Estimates for ideal, clean interfaces

hexagonal Ti2GaN(0001)/cubic FeRh(110) stack by estimated r2SCAN+rVV10 -> interfacial work of separation 4.59 J m-2
Pbcn Mo2C(101) on P-31m InSiTe3(0001) by estimated r2SCAN+rVV10 (remark: this method failed a lab check: work of separation) -> interfacial work of separation 1.87 J m-2
monoclinic Ta6S(100)/hexagonal AlN(11-20) stack by estimated r2SCAN+rVV10 (remark: this method failed a lab check: work of separation) -> interfacial work of separation 2.93 J m-2
tetragonal ZrH2(101)/cubic K2PtCl6(111) stack by estimated r2SCAN+rVV10 (remark: this method failed a lab check: work of separation) -> interfacial work of separation 1.16 J m-2